compound	symmetry	theory	static permittivity
SrSeO₄·2H₂O	C2/c	ML-r²SCAN and r²SCAN+rVV10	6.50
HgV₂F₁₂	P1̄	ML-r²SCAN+U+rVV10 and HSE06	7.3
Sc₅NbTcO₁₂	P2₁/m	ML-DFT (r2SCAN)	29.9
ordered Cs₀.₇₅Na₂.₂₅BO₃	P4/nmm	ML-DFT (r2SCAN)	7.4
CrSbO₃	Pnnm	ML-r²SCAN+rVV10 and PBEsol+U	17.4
Bi2Mg8O11	P2	ML-r²SCAN+U and HSE06	16.8
HfBi₄Rh₈O₂₀	Pmc2₁	ML-DFT (r2SCAN)	26.9
Mn2ZrF8	I-4	ML-r²SCAN+U and HSE06	13.7
SrMgNiF₆	P3̄1c	ML-r²SCAN+U and HSE06	5.85
Zn₃O₄	P2₁/c	ML-r²SCAN+rVV10	11.7
Cu₃MoO₆	I4₁/a	ML-DFT (r2SCAN)	13.8
Lu₂Si₂O₇	C2/m	ML-r²SCANh	8.5
Zr₂Ti₂N₂O₅	Cm	ML-DFT (r2SCAN)	36.5
Ca₅Ce₃PuAg₂N₁₀	R3̄m	ML-DFT (r2SCAN)	34.2
K₃Fe₂I₇	I4/mmm	ML-r²SCAN+U and HSE06	9.7
Mg3ZnSi3P6Se	R3	ML-r²SCANh	9.4
Mg₂Sc₂Te₅	C2/m	ML-r²SCAN and r²SCAN+rVV10	22.4
CsRbTlAlS₄	C2/c	ML-DFT (r2SCAN)	9.6
Ba(SeCN)Cl	P2₁/m	ML-r²SCANh	7.0
SrSc₂S₄	Pnma	ML-DFT (r2SCAN)	16.9
CoSb2O4	C2221	ML-r²SCAN+U, with HSE06's ε∞	13.5
V3Ag9P4S22	P1	ML-r²SCAN+rVV10	10.8
BiGaSe₃	P2₁/m	ML-r²SCAN+rVV10	22.0
SrCa2Al6Se8O4	P1	ML-r²SCANh	10.5
Y₂ScGaSe₆	R3	ML-DFT (r2SCAN)	22.3
Na₂LaReN₄	Pmn2₁	ML-DFT (r2SCAN)	10.8
La₂Th₂Ag₂SnO₉	P2₁/m	ML-r²SCAN and r²SCAN+rVV10	19.4
Pb11Mg18O40	C2/m	ML-r²SCAN and HSE06	12.4
Ca₄La₆Ta₅Bi₅O₃₅	Cm	ML-DFT (r2SCAN)	34.4
KCaCdAlS₄	Pc	ML-r²SCAN and r²SCAN+rVV10	8.3
CaMoO₄	C2/m	ML-hybrid DFT (HSE06)	6.48
Ti3Zn4Ag8GeO16	C2/c	ML-DFT (r2SCAN)	14.7